| crystal | space group | case | functional | remark | result |
|---|---|---|---|---|---|
| AuGa on AlGaN2(000-1) | - | - | ML-DFT-r2SCAN | - | interface energy 1.58 J m-2 |
| AuCa2Sr | Pnma | - | ML-r2SCAN, from the Fermi surface | - | mean plasma frequency 2.32 eV |
| BeMgRb2SnTe8Y2 | C2/c | - | ML-r2SCAN+rVV10 | - | incompressibility 26.5 GPa |
| Lu4O5 | I2_12_12_1 | point defect Lu_O | ML-r2SCAN with HSE06 band edges | further charges may be stable | (+1/0) level relative to the valence band maximum 0.87 eV |
| Dy2PbPt2(110) slab | P4/mbm | - | ML-DFT-r2SCAN | - | surface formation energy 1.24 J m-2 |
| amorphous Hf37Na37Zr26 oxide | - | - | ML-r2SCAN+rVV10 | a learned potential made the glass | formation energy E_f -3.32 eV per atom |
| MgIr5Zn6 | Immm | (013) surface | an ML model of the study of adsorption in HSE06 (starting from r2SCAN's structures) | - | H adsorption energy (HSE06) -0.96 eV |
| Tb5Ru19Bi12 | P-62m | Ru and Tb on each other's sites, charge: 0 | ML-DFT-r2SCAN | - | swap energy ΔE_swap for two nearby atoms 2.31 eV |
| CoTc/a-HfO2 | - | - | ML-DFT-r2SCAN | a learned potential made the glass; this method failed a lab check | EWF 4.23 eV |
| LiNbRb2S4 | Fddd | - | ML-DFT-HSE06 | - | estimated band gap 3.31 eV |
| HgIn4P4S | P-1 | - | ML-r2SCAN and r2SCAN+rVV10 | - | electronic dielectric constant 9.7 |
| PSb2Zr6 | C2/m | - | ML-DFT-r2SCAN | - | Drude plasma frequency 2.75 eV |
| In6NdTe8 | R-3 | - | ML-r2SCAN+rVV10, from the Fermi surface | - | mean plasma frequency 1.66 eV |
| Nb3O26SbTi8(010) slab | P1 | - | ML-DFT-r2SCAN | - | IP 7.56 eV |
| V2OI2 | I4/mmm | (112) surface | ML-r2SCAN+U | - | surface formation energy 0.29 J m-2 |
| SiB5F | C2/m | - | ML-DFT-r2SCAN | - | ΔH_f -0.59 eV per atom |
| Sr2YF7 | I4 | - | ML-DFT-r2SCAN | - | effective mass (holes) 9.9 mₑ |
| Mg2Se4TeZn3 | Pc | neutral point defect v_Zn, Zn-rich conditions | ML-r2SCAN+rVV10 | - | formation enthalpy 3.29 eV |
| CaNi5Zn4 | P4/mmm | - | ML-DFT-r2SCAN | - | Drude plasma frequency 4.69 eV |
| Sc3Sb/a-HfSiO4 | - | - | ML-DFT-r2SCAN | a learned potential made the glass; this method failed a lab check | EWF 3.66 eV |
| C16H22Cl6F2Ba2Sn | P-1 | - | ML-DFT-HSE06 | - | estimated band gap 4.66 eV |
| Sr2NbN3 | C2/c | Ni on Nb's site | ML-r2SCAN with HSE06 band edges | further charges may be stable | (0/-1) level relative to the valence band maximum 1.70 eV |
| Al31Bi16MnP16 | C2 | - | ML-r2SCAN+rVV10 | - | incompressibility 64 GPa |
| Tl6BaI8 | Fm-3m | - | ML-r2SCAN+U+rVV10 | - | estimated band gap 2.76 eV |